Learned estimates of DFT results for possibly hypothetical materials (not first-principles results):

IrSn₂/AlGaAs₂(110) stack
functional: ML-r2SCAN with HSE06 band edges
remark: this method failed a lab check
n-type SBH: 1.01 eV

Sc₆RhIn₅ (Cmmm)
functional: ML-DFT (r2SCAN)
estimated E_g: 0.00 eV

film of hexagonal MoC(101̄0) on cubic Na₂S(111)
functional: ML-r2SCAN+rVV10 with HSE06 band edges
remark: this method failed a lab check
n-type SBH: 2.78 eV

rock-salt KF(100) on hexagonal SrP(101̄0)
functional: ML-r2SCAN+rVV10 with HSE06 band edges
valence band offset ΔE_v (positive if lower in SrP): -6.62 eV